Approximate values from a learned model for materials that may not exist:

Calculations on Al15Mn5O4Sn12 [P6_3/mcm] with ML-r2SCAN yield a ρλ product along the best axis of 24.6 ×10⁻¹⁶ Ω m².
Calculations on Mo2O9Ta [R3] with ML-HSE06 yield a birefringence Δn of 0.068.
Calculations on Be8Cd7HgS16 [P-1] with ML-r2SCAN yield an averaged LO-phonon energy ELO of 37.9 meV.
Calculations on GdKO4Zr [P-42_1m] with ML-r2SCAN yield an electron DOS effective mass of 1.34 mₑ.
With ML-r²SCAN+rVV10, we obtain for AsS5Sn4 [I4] a mean imaginary dielectric constant ε₂ due to interband transitions at wavelengths of 800 to 2500 nm of 11.9.
Calculations on NbTi3N2 [P1] with ML-r2SCAN yield a DOS at the Fermi level (SOC included) of 0.405 per eV per atom.
With ML-r²SCAN with HSE06 band edges, we obtain for a substitutional arsenic impurity at the germanium site (As_Ge) in kesterite Ag2GeSe4Zn (growth conditions giving the lowest defect formation energy) (remark: further charges may be stable) a formation energy (charge 0, Fermi level at VBM) of 0.97 eV.
Calculations on Al9Cu3Mg3NaZr3 [Imm2] with ML-r2SCAN yield a √⟨v_F²⟩ of 4.32 ×10⁵ m/s.